Neural-network predictions (not first-principles results).

With ML-DFT (r2SCAN), we obtain for Ag5Au12Al2 (#71) an ε″ (interband, 0.75 eV) of 67.
With ML-DFT (r2SCAN), we obtain for Pt4Sn (#87) an ε″ (interband, 0.75 eV) of 48.0.
With ML-DFT (r2SCAN), we obtain for Ba3Mg2Ag4 (#12) an ε″ (interband, 0.75 eV) of 45.4.
With ML-DFT (r2SCAN), we obtain for ScNbZn7Ge (#123) an ε″ (interband, 0.75 eV) of 38.4.
Calculations on VMnCoAl (#99) with ML-DFT (r2SCAN) yield an ε″ (interband, 0.75 eV) of 26.6.
Calculations on Ti4Pd5Al (P4/mmm) with ML-DFT (r2SCAN) yield an ε″ (interband, 0.75 eV) of 53.
With ML-DFT (r2SCAN), we obtain for VZrS3 (#11) an ε″ (interband, 0.75 eV) of 15.0.
With ML-DFT (r2SCAN), we obtain for LaCu2GeN (#63) an ε″ (interband, 0.75 eV) of 28.8.
Calculations on Al3Se4 (#65) with ML-DFT (r2SCAN) yield an ε″ (interband, 0.75 eV) of 2.60.
With ML-DFT (r2SCAN), we obtain for Zr14Ga10Co21SnRh4 (Pmmn) an ε″ (interband, 0.75 eV) of 32.1.
With ML-DFT (r2SCAN), we obtain for Sc2PtAs (#38) an ε″ (interband, 0.75 eV) of 12.8.
Calculations on BaAg11Pd (#12) with ML-DFT (r2SCAN) yield an ε″ (interband, 0.75 eV) of 59.